# Estimates from a network trained on simulations (not first-principles results)

Calculations on P migration by the vacancy mechanism in PdP2 (space group C2/c) (path: the easiest) with ML-HSE06 on a learned potential's paths yield a migration barrier of 1.0 eV. Calculations on the (101) surface of HfSnO4 (space group P21212) with ML-RPBE yield an adsorption energy of CH3 by RPBE of 0.6 eV. Calculations on monoclinic In3SbS3 (space group P21/c) with ML-r2SCAN+rVV10 yield a shear modulus of 14 GPa. With ML-r2SCAN, we obtain for scandium in molybdenum at 850 K a free energy of segregation to grain boundaries of -0.5 eV. With ML-r2SCAN+rVV10, we obtain for a-Sb57Se9Te34 (remark: a learned potential made the glass) a formation energy of 0.0 eV/atom. Calculations on amorphous Si45Ni23K16In16 oxide with ML-r2SCAN+rVV10 (remark: a learned potential made the glass) yield a density of 3.4 g/cm³. Calculations on the (21-34) surface of Y2MnFe (space group R3m) with ML-r2SCAN+rVV10 yield a work function of 3.1 eV. With ML-HSE06 + spin-orbit coupling, we obtain for In0.1875Al0.6875Ga0.125N/AlxGa1−xN (x = 0.9375) (substrate: ZnO(0001)) (remark: this method failed a lab check) an electron barrier from the first layer into the second of 0.9 eV. Calculations on monoclinic BaLaLiS3 (space group C2/m) with ML-r2SCAN+rVV10 yield a bulk modulus of 52 GPa. Calculations on orthorhombic Ba2CaIr4Ge4 (space group Cmcm) with ML-r2SCAN yield a bulk modulus of 96 GPa. With ML-HSE06, we obtain for triclinic C7H12ClFeN5O6 (space group P-1) an estimated band gap of 2.4 eV. Calculations on the neutral point defect Va_Ga in cubic LaZrCaGa (space group F-43m) (Ga-rich chemical potentials) with ML-r2SCAN yield a defect formation energy of 2.3 eV. Calculations on In0.125Al0.625Ga0.25N/InxAl1−xN (x = 0.125) (substrate: GaN(0001)) with ML-HSE06 + spin-orbit coupling (remark: this method failed a lab check) yield a hole barrier from the first layer into the second of 0.1 eV. With ML-r2SCAN+rVV10, we obtain for a stack of two Sc3Se4 monolayers (remark: this method failed a lab check) a work of separation of 0.31 J/m². With ML-r2SCAN+rVV10, we obtain for amorphous Cu85K15 oxide (remark: a learned potential made the glass) a formation energy of -1.1 eV/atom. Calculations on monolayer BiOI on Sn(101) with ML-r2SCAN+rVV10 yield a unrelaxed work of separation of 0.3 J/m². With ML-r2SCAN, we obtain for orthorhombic Bi2Ga4O9 (space group P21212) (remark: without LO-TO splitting) a top optical phonon of 825 cm-1. Calculations on cubic Ta3Al3C (100) (space group Fd-3m) with ML-r2SCAN yield a work function of 4.1 eV. Calculations on an YPb3/Ge(111) Schottky junction with ML-r2SCAN with HSE06 band edges (remark: this method failed a lab check) yield an electron barrier of 0.4 eV. Calculations on Fm-3m SnO2(110) contacted by Fm-3m Au(110) with ML-r2SCAN+rVV10 with HSE06 band edges (remark: this method failed a lab check) yield an electron barrier of 0.3 eV. Calculations on BaSnInF7 (space group C2/c) with ML-r2SCAN yield a shear modulus of 20 GPa. Calculations on trigonal CaBi4Te7 (space group P-3m1) with ML-r2SCAN+rVV10 (remark: without LO-TO splitting) yield a top optical phonon of 195 cm-1. Calculations on a K(110) coating on Ni2Si(101) (Co2Si type) with ML-r2SCAN+rVV10 (remark: this method failed a lab check) yield a work of separation of 1.3 J/m². Calculations on P42/mnm ZnF2(101) grown on R-3m KLuS2(10-11) with ML-r2SCAN+rVV10 (remark: this method failed a lab check) yield a work of separation of 0.9 J/m². Calculations on monoclinic Ag4CoSb2S6 (001) (space group P21/c) (from the bulk band edges) with ML-HSE06 yield an ionization energy of 5.9 eV. Calculations on PdAuGa (space group Pnma) with ML-r2SCAN+rVV10 yield an estimated band gap of 0.0 eV. Calculations on YIn on AlP(110) with ML-r2SCAN with HSE06 band edges (remark: this method failed a lab check) yield an electron barrier of 0.5 eV. With ML-r2SCAN, we obtain for an YIr2/Si(100) Schottky junction, with La segregated at the interface an interface energy of -0.4 J/m². Calculations on the point defect F_O in monoclinic ZnZrNb2O8 (space group P2) (in the growth regime where the defect forms most readily) with ML-r2SCAN with HSE06 band edges (remark: further charges may be stable) yield a formation energy with Fermi level in mid gap of -1.0 eV. Calculations on rhombohedral Rb3LaCl6 (01-12) (space group R-3) with ML-r2SCAN+rVV10 yield a surface energy of 0.2 J/m2. Calculations on hexagonal Sm3FeAlS7 (space group P63) (T/K = 300) with ML-r2SCAN yield an isotopically pure lattice thermal conductivity of 0.9 W/(m K). With ML-r2SCAN+rVV10, we obtain for tetragonal Gd3Sc5Bi2Br30 (space group I-4m2) an energy of formation of -1.7 eV/atom.